Surrogate-model predictions

Calculations on Fm-3m Au(110) grown on F-43m HfPdSn(110) with estimated r²SCAN+rVV10 (remark: this method failed a lab check: work of separation) yield a work per unit area to separate the interface into two free surfaces of 2.8 J m⁻².
Calculations on R-3m CdCl2(0001) on Pmn21 Cu2HgSiSe4(010) with estimated r²SCAN+rVV10 yield a work per unit area to separate the interface into two free surfaces of 0.2 J m⁻².